Approximate values from a learned model for known or invented materials

Within ML-r²SCAN, In5RhRu6 (space group No. 65) is found to have a resistivity scaling figure of merit ρλ for the best axis of 10 ×10⁻¹⁶ Ω m².
Ni7ZrGe10 (space group No. 187) was studied in ML-r2SCAN+rVV10, where its resistivity scaling figure of merit ρλ for the best axis equals 13 ×10⁻¹⁶ Ω m².
Within ML-r²SCAN, SmPtIn (space group P-62m) is found to have a resistivity scaling figure of merit ρλ for the best axis of 10 ×10⁻¹⁶ Ω m².
Cu7Ga7Br3F3 (space group No. 99) was studied in ML-r²SCAN, where its resistivity scaling figure of merit ρλ for the best axis equals 19 ×10⁻¹⁶ Ω m².
Within ML-r²SCAN, Pd8Sn2CuGa2Ba5 (space group No. 1) is found to have a resistivity scaling figure of merit ρλ for the best axis of 21 ×10⁻¹⁶ Ω m².
Within ML-r²SCAN, YPdSi (space group Pnma) is found to have a resistivity scaling figure of merit ρλ for the best axis of 12 ×10⁻¹⁶ Ω m².
FeCaGe (space group No. 62) was studied in ML-r²SCAN, where its resistivity scaling figure of merit ρλ for the best axis equals 62 ×10⁻¹⁶ Ω m².
Within ML-r²SCAN, Cu4RuBa5 (space group No. 123) is found to have a resistivity scaling figure of merit ρλ for the best axis of 18 ×10⁻¹⁶ Ω m².
Rh5Sc4Ca (space group No. 123) was studied in ML-r²SCAN, where its resistivity scaling figure of merit ρλ for the best axis equals 15 ×10⁻¹⁶ Ω m².
Within ML-r²SCAN, IrCo2Sc4 (space group No. 166) is found to have a resistivity scaling figure of merit ρλ for the best axis of 24 ×10⁻¹⁶ Ω m².
YBaGe (space group No. 129) was studied in ML-r²SCAN, where its resistivity scaling figure of merit ρλ for the best axis equals 65 ×10⁻¹⁶ Ω m².
Ca2LaRh2 (space group Immm) was studied in ML-r²SCAN, where its resistivity scaling figure of merit ρλ for the best axis equals 16 ×10⁻¹⁶ Ω m².
Al2NiLa8 (space group No. 12) was studied in ML-r²SCAN, where its resistivity scaling figure of merit ρλ for the best axis equals 23 ×10⁻¹⁶ Ω m².
Nb2Ti6Ta (space group No. 12) was studied in ML-r²SCAN, where its resistivity scaling figure of merit ρλ for the best axis equals 11 ×10⁻¹⁶ Ω m².
Within ML-r²SCAN, Hf3Fe2In (space group Cmmm) is found to have a resistivity scaling figure of merit ρλ for the best axis of 15 ×10⁻¹⁶ Ω m².
Pt5BaAs3 (space group No. 63) was studied in ML-r²SCAN, where its resistivity scaling figure of merit ρλ for the best axis equals 21 ×10⁻¹⁶ Ω m².
Within ML-r²SCAN, PtPdMg3 (space group No. 63) is found to have a resistivity scaling figure of merit ρλ for the best axis of 11 ×10⁻¹⁶ Ω m².
Within ML-r2SCAN+rVV10, ZnAuBaN2 (space group No. 25) is found to have a resistivity scaling figure of merit ρλ for the best axis of 15 ×10⁻¹⁶ Ω m².
Within ML-r²SCAN, Ta11Nb4Be20 (space group Immm) is found to have a resistivity scaling figure of merit ρλ for the best axis of 16 ×10⁻¹⁶ Ω m².
Within ML-r²SCAN, Au3Hf2 (space group No. 129) is found to have a resistivity scaling figure of merit ρλ for the best axis of 18 ×10⁻¹⁶ Ω m².
VRhPt2 (space group P4/mmm) was studied in ML-r²SCAN, where its resistivity scaling figure of merit ρλ for the best axis equals 7 ×10⁻¹⁶ Ω m².
Within ML-r²SCAN, Ti4B2IrRh7I2 (space group No. 44) is found to have a resistivity scaling figure of merit ρλ for the best axis of 22 ×10⁻¹⁶ Ω m².
HfRuPd2 (space group P4/mmm) was studied in ML-r²SCAN, where its resistivity scaling figure of merit ρλ for the best axis equals 9 ×10⁻¹⁶ Ω m².
Al3TaCa3N8 (space group No. 166) was studied in ML-r²SCAN, where its resistivity scaling figure of merit ρλ for the best axis equals 24 ×10⁻¹⁶ Ω m².
Within ML-r²SCAN, PdTiHf2N (space group No. 123) is found to have a resistivity scaling figure of merit ρλ for the best axis of 15 ×10⁻¹⁶ Ω m².
La6FePd2 (space group P21/c) was studied in ML-r²SCAN, where its resistivity scaling figure of merit ρλ for the best axis equals 27 ×10⁻¹⁶ Ω m².
Within ML-r²SCAN, IrTi6Ge2 (space group No. 189) is found to have a resistivity scaling figure of merit ρλ for the best axis of 10 ×10⁻¹⁶ Ω m².
Au12RuSn8Co3Zn4 (space group No. 129) was studied in ML-r²SCAN, where its resistivity scaling figure of merit ρλ for the best axis equals 14 ×10⁻¹⁶ Ω m².
Within ML-r²SCAN, AuCuPdLa (space group No. 160) is found to have a resistivity scaling figure of merit ρλ for the best axis of 16 ×10⁻¹⁶ Ω m².
hafnium monosulfide (HfS) (space group No. 187) was studied in ML-r²SCAN, where its resistivity scaling figure of merit ρλ for the best axis equals 195 ×10⁻¹⁶ Ω m².
Within ML-r²SCAN, Y2CoZr (space group No. 55) is found to have a resistivity scaling figure of merit ρλ for the best axis of 22 ×10⁻¹⁶ Ω m².
Pd5Sc2Si3 (space group No. 36) was studied in ML-r²SCAN, where its resistivity scaling figure of merit ρλ for the best axis equals 15 ×10⁻¹⁶ Ω m².